Compound & Theory & Band offset CBM(BaO₂H₂) − CBM(SrCaGe) [eV] \\
\hline
BaO₂H₂(001) [P2₁/c]/SrCaGe(001) [Pnma] interface & ML-r2SCAN+rVV10 with HSE06 band edges & 0.68 \\